Machine-learned estimates follow: all values approximate what the named method would give, and none is a calculation or measurement. Some random noise has been added.

For the defect-pair binding energy for Mn substituting for Ge next to vanadium at an interstitial site in Ge (Fd-3m) (remark: all defects neutral), the ML-HSE06 value is about 2.61 eV.
Result for the nearest-neighbour configuration of the Mo_Ga substitutional defect and Cr at a site normally held by Ga in GaP (F-43m), ML-HSE06 level, binding energy (separated minus paired, all defects neutral): 0.6 eV.
For the complex binding energy (sum of the two neutral formation energies minus that of the neutral pair) of the 1NN complex of substitutional F on the O site with a single Na interstitial in HfZrO4, ML-HSE06 yields 0.48 eV.
The value we adopt for the ML-r2SCAN interface segregation energy of Ge at a site normally held by Si at the interface between Re and Si(110) (remark: an idealized interface) is about 0.00 eV.
In the case of a single Fe interstitial trapped by a monovacancy with four P substituted in its first shell in silicon (remark: all defects neutral), the binding energy of the added interstitial from ML-HSE06 is 3.0 eV.
Entry for the dopant-decorated vacancy P2V in silicon with one Ta atom in an interstitial position attached (remark: all defects neutral): ML-HSE06 stepwise interstitial binding energy = 2.7 eV.
